Q: What does ML-r²SCAN give for a neutral Ag vacancy in AgAlS2 (space group I-42d) (Ag-rich)?
A: The E_f is 1.26 eV.